Surrogate-model predictions

ML-predicted r²SCAN+rVV10 predicts that the rhombohedral Pd20Te7(11-20)/WC-type zirconium monotelluride (10-11) interface has a W_sep of 2.45 J/m^2.
ML-predicted r²SCAN+rVV10 predicts that the hexagonal hafnium diboride (10-11)/tetragonal HgCdTe2(100) [zincblende (110)] interface (remark: this method failed a lab check: work of separation) has a W_sep of 1.53 J/m^2.
ML-predicted r²SCAN+rVV10 gives the cubic Pd3Sn(111)/monoclinic Pd5B2(100) interface a W_sep of 2.93 J/m^2.
ML-predicted r²SCAN+rVV10 gives the antifluorite potassium sulfide (111)/cubic lead telluride (111) interface a W_sep of 0.55 J/m^2.
ML-predicted r²SCAN+rVV10 gives the trigonal silicon ditelluride (10-10)/tetragonal Nb5Te4(100) interface a W_sep of 0.66 J/m^2.
ML-predicted r²SCAN+rVV10 predicts that the cubic titanium nitride (100)/A15 Nb3Te(100) interface has a W_sep of 1.96 J/m^2.
ML-predicted r²SCAN+rVV10 gives the bcc tungsten(111)/antiperovskite Ti3InN(111) interface a W_sep of 4.16 J/m^2.
ML-predicted r²SCAN+rVV10 gives the monoclinic Ir4Si5(001)/tantalum nitride (10-11) [P-6m2] interface a W_sep of 3.76 J/m^2.
ML-predicted r²SCAN+rVV10 gives the cubic iron monosilicide (100)/pyrite-type ruthenium diselenide (100) interface a W_sep of 2.71 J/m^2.
ML-predicted r²SCAN+rVV10 predicts that the rhombohedral calcium cyanamide (01-12)/cubic cesium auride (110) interface has a W_sep of 0.39 J/m^2.
ML-predicted r²SCAN+rVV10 gives the tetragonal titanium trialuminide (112)/cubic yttrium monoselenide (100) interface a W_sep of 1.41 J/m^2.
ML-predicted r²SCAN+rVV10 predicts that P63/mmc PdTe(10-10) on Pna21 BiInO3(100) (remark: this method failed a lab check: work of separation) has a W_sep of 0.56 J/m^2.
ML-predicted r²SCAN+rVV10 gives the strontium molybdate (112) (scheelite structure)/lead(001) interface (remark: this method failed a lab check: a work of adhesion's change between two substrates) a W_sep of 0.4 J/m^2.
ML-predicted r²SCAN+rVV10 gives the orthorhombic Cu3Sn(021)/rhombohedral Ca2AsI(0001) interface (remark: this method failed a lab check: work of separation) a W_sep of 0.28 J/m^2.
ML-predicted r²SCAN+rVV10 gives the lead fluoride (111) (fluorite structure)/gallium(010) interface (remark: this method failed a lab check: a work of adhesion's change between two substrates) a W_sep of 0.79 J/m^2.
ML-predicted r²SCAN+rVV10 gives the hexagonal cadmium(0001)/fcc palladium(100) interface a W_sep of 3.15 J/m^2.
ML-predicted r²SCAN+rVV10 gives the fluorite calcium fluoride (111)/orthorhombic BaPdS2(010) interface a W_sep of 0.43 J/m^2.
ML-predicted r²SCAN+rVV10 gives the C40 niobium digermanide (0001)/tantalum nitride (11-20) [P-6m2] interface a W_sep of 3.52 J/m^2.
ML-predicted r²SCAN+rVV10 predicts that the zinc-blende beryllium telluride (110)/cubic platinum diphosphide (110) interface has a W_sep of 1.55 J/m^2.
ML-predicted r²SCAN+rVV10 predicts that the calcium tungstate (112) (scheelite structure)/barium(110) interface (remark: this method failed a lab check: a work of adhesion's change between two substrates) has a W_sep of 0.91 J/m^2.
ML-predicted r²SCAN+rVV10 predicts that the germanium dioxide (100) (rutile structure)/vanadium(110) interface (remark: this method failed a lab check: a work of adhesion's change between two substrates) has a W_sep of 4.97 J/m^2.
ML-predicted r²SCAN+rVV10 gives the fcc nickel(100)/fcc gold(100) interface a W_sep of 3.41 J/m^2.
ML-predicted r²SCAN+rVV10 gives the potassium magnesium fluoride (110) (cubic perovskite structure)/titanium aluminide (101) interface (remark: this method failed a lab check: a work of adhesion's change between two substrates) a W_sep of 0.71 J/m^2.
ML-predicted r²SCAN+rVV10 predicts that the molybdenum disilicide (110) (molybdenum disilicide structure)/platinum(001) interface (remark: this method has passed no lab check, and failed one on pairs that react) has a W_sep of 4.71 J/m^2.
ML-predicted r²SCAN+rVV10 gives the rutile iridium oxide (101)/trigonal calcium magnesium nitride (0001) interface (remark: this method failed a lab check: work of separation) a W_sep of 1.46 J/m^2.
ML-predicted r²SCAN+rVV10 gives P63/mmc Hf(10-11) on Fm-3m Ac(100) a W_sep of 2.15 J/m^2.
ML-predicted r²SCAN+rVV10 predicts that the cubic LuRh2(100)/orthorhombic rhodium(III) oxide (100) interface (remark: this method failed a lab check: work of separation) has a W_sep of 3.85 J/m^2.
ML-predicted r²SCAN+rVV10 gives the orthorhombic scandium digermanide (010)/orthorhombic PtGeSe(100) interface (remark: this method failed a lab check: work of separation) a W_sep of 2.06 J/m^2.
ML-predicted r²SCAN+rVV10 predicts that the trigonal silver subfluoride (10-10)/cubic lithium sulfide (110) interface (remark: this method failed a lab check: work of separation) has a W_sep of 1.44 J/m^2.
ML-predicted r²SCAN+rVV10 gives the trigonal discandium carbide (0001)/orthorhombic TlAgTe(001) interface (remark: this method failed a lab check: work of separation) a W_sep of 1.91 J/m^2.
ML-predicted r²SCAN+rVV10 predicts that F-43m GaN(110) on Fm-3m CaO(100) has a W_sep of 0.88 J/m^2.
ML-predicted r²SCAN+rVV10 gives R-3m PdCoO2(01-12) on F-43m BP(111)B (remark: this method failed a lab check: work of separation) a W_sep of 1.64 J/m^2.